Machine-learning estimates for real and hypothetical materials (not simulated directly).

amorphous As83Ti17 oxide; an ML model of a learned potential; specific mass: 3.63 g/cm^3
amorphous tantalum silicon lanthanum oxide (Si/(Ta+Si+La) = 0.4, La/(Ta+Si+La) = 0.09); an ML model of a learned potential; specific mass: 5.10 g/cm^3
amorphous S-Ga-Ge (9 at.% Ga and 8 at.% Ge, balance S); an ML model of a learned potential; specific mass: 2.32 g/cm^3
amorphous SiAlON (23.9 at.% Si, 15.9 at.% Al, 37.3 at.% O and 22.9 at.% N); an ML model of a learned potential; specific mass: 2.77 g/cm^3
amorphous Se-As-Sb (18 at.% As and 13 at.% Sb, balance Se); an ML model of a learned potential; specific mass: 4.60 g/cm^3
amorphous titanium strontium scandium oxide (Ti0.86Sr0.1Sc0.04O1.88); an ML model of a learned potential; specific mass: 4.42 g/cm^3
amorphous yttrium silicon scandium oxide (Si/(Y+Si+Sc) = 0.26, Sc/(Y+Si+Sc) = 0.16); an ML model of a learned potential; specific mass: 4.35 g/cm^3
amorphous Se-Ga-Sb (19 at.% Ga and 17 at.% Sb, balance Se); an ML model of a learned potential; specific mass: 4.92 g/cm^3